Estimates for ideal, clean interfaces

tetragonal NbP (001) deposited on hexagonal Pd2Ge (10-10)
functional: ML-r2SCAN+rVV10
work of separation: 4.15 J/m^2

tetragonal TaP (001) deposited on tetragonal TiSb2 (101)
functional: ML-r2SCAN+rVV10
work of separation: 3.48 J/m^2

orthorhombic RuB2 (110) deposited on hexagonal Hf (0001)
functional: ML-r2SCAN+rVV10
work of separation: 5.47 J/m^2

Fm-3m Al(110) on R-3c Ni3C(10-14)
functional: ML-r2SCAN+rVV10
work of separation: 4.56 J/m^2

half-Heusler ZrCoBi (110) deposited on cubic TlBr (110)
functional: ML-r2SCAN+rVV10
work of separation: 1.14 J/m^2

hexagonal Ru (10-10) deposited on hexagonal Hf2S (10-12)
functional: ML-r2SCAN+rVV10
work of separation: 4.58 J/m^2

Fm-3m NbN(100) on Im-3m Cs(100)
functional: ML-r2SCAN+rVV10
work of separation: 0.56 J/m^2

tetragonal MnGa (001) deposited on orthorhombic BaZnF4 (010)
functional: ML-r2SCAN+rVV10
remark: this method failed a lab check: work of separation
work of separation: 0.68 J/m^2

P6/mmm LaGa2(0001) on P-3m1 TiTe2(0001)
functional: ML-r2SCAN+rVV10
work of separation: 1.74 J/m^2

Sn (100) on Sr-terminated SrHfO3 (010)
functional: ML-r2SCAN+rVV10
remark: this method failed a lab check: a work of adhesion's change between two substrates
work of separation: 0.71 J/m^2

tetragonal Mo3B2 (100) deposited on orthorhombic BaPd (111)
functional: ML-r2SCAN+rVV10
work of separation: 2.72 J/m^2

Pm-3m LaAlO3(110) on F-43m ZnS(110)
functional: ML-r2SCAN+rVV10
work of separation: 1.37 J/m^2